Estimated by a model fitted to DFT

- 2H-WS2, silicon–tungsten complex (Si_S–W_i): ML-HSE (remark: shallow levels aren't counted) trap level Et − Ev (+1/0) 0.52 eV
- 2H-MoS2, fluorine–gallium complex (F_S–Ga_Mo): estimated HSE (remark: shallow levels aren't counted) trap level Et − Ev (0/-1) 0.23 eV
- monoclinic HfO2 (space group P21/c), barium–hafnium complex (Ba_Hf–Hf_i): surrogate HSE (remark: shallow levels aren't counted) trap level Et − Ev (0/-1) 4.97 eV
- diamond cubic Si (space group Fd-3m), vacancy–nitrogen complex (Vac_Si–N_i): ML-HSE (remark: shallow levels aren't counted) trap level Et − Ev (0/-1) 0.78 eV
- ZrSiO4 (space group I41/amd), hafnium–silicon complex (Hf_Si–Si_Zr): ML-HSE (remark: shallow levels aren't counted) trap level Et − Ev (-1/-2) 5.32 eV
- rutile GeO2 (space group P42/mnm), Na on Ge's site next to interstitial H: estimated HSE (remark: shallow levels aren't counted) trap level Et − Ev (-1/-2) 1.42 eV
- monoclinic Ga2O3, strontium–gallium complex (Sr_Ga–Ga_i): ML-estimated HSE (remark: shallow levels aren't counted) trap level Et − Ev (+2/0) 4.03 eV
- 4H-SiC, gallium–germanium complex (Ga_C–Ge_Si): ML-estimated HSE (remark: shallow levels aren't counted) trap level Et − Ev (0/-1) 1.29 eV
- wurtzite AlN (space group P63mc), Cl on N's site next to Mn on Al's site: ML-predicted HSE (remark: shallow levels aren't counted) trap level Et − Ev (+1/0) 4.99 eV
- InGaZnO4 (space group P2/m), hafnium–rhenium complex (Hf_In–Re_Ga), compositionally ordered alloy: ML-HSE (remark: shallow levels aren't counted) trap level Et − Ev (+4/+3) 1.5 eV
- HfZrO4 (space group Pc), silver–vacancy complex (Ag_Zr–Vac_Hf), compositionally ordered alloy: surrogate HSE (remark: shallow levels aren't counted) trap level Et − Ev (-5/-6) 2.48 eV
- wurtzite BeO, carbon–lithium complex (C_Be–Li_Be): surrogate HSE (remark: shallow levels aren't counted) trap level Et − Ev (+1/-1) 5.69 eV